Output of a DFT surrogate (not simulated directly)

Calculations on Cs2BaSiO4 (space group P2) with ML-r²SCAN+U and HSE06 yield a maximum longitudinal piezoelectric stress coefficient of 0.13 C m⁻².
Calculations on LiTiP2O7 (space group P21) with ML-r²SCAN+U and HSE06 yield a maximum longitudinal piezoelectric stress coefficient of 0.26 C m⁻².
Calculations on ZrRhSb (space group F-43m) with ML-r2SCAN meta-GGA yield a maximum longitudinal piezoelectric stress coefficient of 0.30 C m⁻².
With ML-r2SCAN meta-GGA, we obtain for Tm7Al4Si7B7O40 (space group P31) a maximum longitudinal piezoelectric stress coefficient of 0.61 C m⁻².
With ML-r2SCAN meta-GGA, we obtain for KSr4B3O9 (space group Ama2, no. 40) a maximum longitudinal piezoelectric stress coefficient of 0.14 C m⁻².
Calculations on La3AlMnSe7 (space group P21) with ML-r²SCAN and PBEsol+U yield a maximum longitudinal piezoelectric stress coefficient of 1.38 C m⁻².
Calculations on Hg3ZnS4 (space group P-43m) with ML-r²SCAN+rVV10 and r²SCAN yield a maximum longitudinal piezoelectric stress coefficient of 0.72 C m⁻².
Calculations on CrAlLa3S7 (space group P21, no. 4) with ML-r²SCAN and PBEsol+U yield a maximum longitudinal piezoelectric stress coefficient of 1.16 C m⁻².
Calculations on AgZn4Ho5Te2S10 (space group P3m1, no. 156) with ML-r²SCAN+rVV10 and r²SCAN yield a maximum longitudinal piezoelectric stress coefficient of 0.28 C m⁻².
With ML-r²SCAN+rVV10 and r²SCAN, we obtain for AgScSnTe4 (space group I-4) a maximum longitudinal piezoelectric stress coefficient of 0.14 C m⁻².
Calculations on PSF (space group P3m1, no. 156) with ML-r²SCAN+rVV10 and r²SCAN yield a maximum longitudinal piezoelectric stress coefficient of 0.14 C m⁻².
With ML-r²SCAN+U and HSE06, we obtain for SrMo2O14P3 (space group Cc, no. 9) a maximum longitudinal piezoelectric stress coefficient of 0.24 C m⁻².
With ML-r²SCAN and PBEsol+U, we obtain for Ce8Si3Sn3S24 (space group R3c) a maximum longitudinal piezoelectric stress coefficient of 0.89 C m⁻².
Calculations on Dy5FeSnHg2S11 (space group P-42m) with ML-r²SCAN+U and PBEsol+U yield a maximum longitudinal piezoelectric stress coefficient of 0.56 C m⁻².
Calculations on BiCdCu2TeS3 (space group Cm, no. 8) with ML-r2SCAN meta-GGA yield a maximum longitudinal piezoelectric stress coefficient of 0.49 C m⁻².
With ML-r2SCAN meta-GGA, we obtain for Mg3SrO4 (space group P-62c, no. 190) a maximum longitudinal piezoelectric stress coefficient of 0.38 C m⁻².
With ML-r2SCAN meta-GGA, we obtain for Cu2Ba2SiGeO8 (space group P212121, no. 19) a maximum longitudinal piezoelectric stress coefficient of 0.11 C m⁻².
With ML-r2SCAN meta-GGA, we obtain for Sm2Nd2S3O4 (space group R3, no. 146) a maximum longitudinal piezoelectric stress coefficient of 0.46 C m⁻².
With ML-r²SCAN and HSE06, we obtain for Sb6FeSi2S14 (space group P3, no. 143) a maximum longitudinal piezoelectric stress coefficient of 1.27 C m⁻².
Calculations on Ag2GeS3 (space group Cmc21, no. 36) with ML-r2SCAN meta-GGA yield a maximum longitudinal piezoelectric stress coefficient of 0.30 C m⁻².
With ML-r²SCAN+rVV10 and r²SCAN, we obtain for Y4Te5S (space group Cm, no. 8) a maximum longitudinal piezoelectric stress coefficient of 0.37 C m⁻².
With ML-r2SCAN meta-GGA, we obtain for GaY3BS7 (space group P63, no. 173) a maximum longitudinal piezoelectric stress coefficient of 0.91 C m⁻².
Calculations on Cd5Al4Na2Te12 (space group P63, no. 173) with ML-r²SCAN+rVV10 and r²SCAN yield a maximum longitudinal piezoelectric stress coefficient of 0.13 C m⁻².
Calculations on Ta9SbO25 (space group I-4, no. 82) with ML-r2SCAN meta-GGA yield a maximum longitudinal piezoelectric stress coefficient of 0.20 C m⁻².
Calculations on V5CdO12 (space group P1, no. 1) with ML-r²SCAN+U and HSE06 yield a maximum longitudinal piezoelectric stress coefficient of 0.65 C m⁻².
Calculations on Sn2Au3Si3P6 (space group I-43m, no. 217) with ML-r2SCAN meta-GGA yield a maximum longitudinal piezoelectric stress coefficient of 0.10 C m⁻².
With ML-r2SCAN meta-GGA, we obtain for Ca2Sc2SiO7 (space group P21) a maximum longitudinal piezoelectric stress coefficient of 0.71 C m⁻².
With ML-r2SCAN meta-GGA, we obtain for ZrBaGe3NO9 (space group Pc, no. 7) a maximum longitudinal piezoelectric stress coefficient of 0.50 C m⁻².
Calculations on CrCs4O5 (space group P3m1) with ML-r2SCAN meta-GGA yield a maximum longitudinal piezoelectric stress coefficient of 0.26 C m⁻².
Calculations on Cd3BeS4 (space group Pmn21) with ML-r2SCAN meta-GGA yield a maximum longitudinal piezoelectric stress coefficient of 0.36 C m⁻².
Calculations on Ti2Cu2Ni3Sn3O15 (space group C2) with ML-r²SCAN+U and HSE06 yield a maximum longitudinal piezoelectric stress coefficient of 0.56 C m⁻².
With ML-r²SCAN+U and HSE06, we obtain for CrMnYSr3O8 (space group Amm2, no. 38) a maximum longitudinal piezoelectric stress coefficient of 0.36 C m⁻².